Properties predicted by machine learning for possibly hypothetical materials (not first-principles results)

* amorphous Si36.58Al0.75O39.49N23.19: an ML model of a learned potential density ρ 2.60 g/cm3
* CeSn3O8 (space group P1): ML-r2SCAN, quasi-harmonic to first order r²SCAN orientation-averaged coefficient of linear thermal expansion at room temperature 5.4 ×10⁻⁶ K⁻¹
* amorphous Al-Te-Sr-O (cation ratio Al:Te:Sr = 67:27:6): ML-r2SCAN+rVV10 (remark: a learned potential made the glass) density ρ 4.12 g/cm3
* Sr2Si (space group Pnma), As-on-Si substitution: ML-r2SCAN with HSE06 band edges (remark: further charges may be stable) E(+/0) - E_VBM 0.80 eV